Values estimated by a neural network for possibly hypothetical materials (not simulated directly)

At the ML-r²SCAN level, monoclinic Ag24Sb7SiS32 (No. 8) shows an estimated bandgap of 0.00 eV. At the ML-r²SCAN level, the (100) surface of Y2Ge2O7 (Fd-3m) shows an E_vac − E_VBM of 5.48 eV. According to ML-r²SCAN, tetragonal RbNaAcTaO5 (No. 129) has a static dielectric constant of 13.1. At the ML-r2SCAN, quasi-harmonic to first order level, rhombohedral Y6Lu9Sb9Pt4 (No. 166) shows an average linear CTE at 300 K (r2SCAN) of 10.7 ×10⁻⁶ K⁻¹. At the ML-r²SCAN level, Lu3GaO6 (R-3) shows an average linear thermal expansion coefficient at 300 K of 6.6 ×10⁻⁶ K⁻¹. At the ML-r2SCAN+rVV10 level, a-S41Ge31As28 (remark: a learned potential made the glass) shows a volumetric mass density of 3.73 g/cm3. According to ML-r²SCAN, cubic Zr9Pd7Al14 (No. 225) (remark: without LO-TO splitting) has an ω_max(Γ) of 370 cm-1. According to ML-r²SCAN, tetragonal LaPdGa5 (No. 123) has a formation energy from the elements of -0.49 eV per atom. According to ML-r2SCAN with HSE06 band edges, a Gd3Si5/gallium nitride (10-10) Schottky junction (remark: this method failed a lab check; 4f levels left out) has an E_c − E_F at the interface of 0.74 eV. At the ML-r²SCAN level, trigonal Nb5Si (No. 165) shows an estimated bandgap of 0.00 eV. At the ML-r²SCAN level, a (101) slab of tetragonal Tl4CdV5O15Cl (No. 75) shows a surface energy per unit area of 0.36 J m⁻². According to ML-r2SCAN+rVV10 with HSE06 band edges, the niobium diselenide–monolayer antimony telluride interface (remark: this method failed a lab check) has an E_c − E_F at the interface of 0.55 eV. At the ML-r2SCAN, from the Fermi surface level, monoclinic Sc4Ti11Ag12S3N6 (No. 8) shows an average plasma frequency ω_p of 2.46 eV. At the ML-r2SCANh level, monoclinic Na7Si8Se15S (No. 8) shows an estimated bandgap of 3.06 eV. According to ML-r²SCAN, hexagonal NbRh2 (No. 180) has an average linear thermal expansion coefficient at 300 K of 7.9 ×10⁻⁶ K⁻¹. According to ML-r2SCAN+rVV10, orthorhombic chromium(II) orthosilicate (No. 69) has a K_0 of 128 GPa.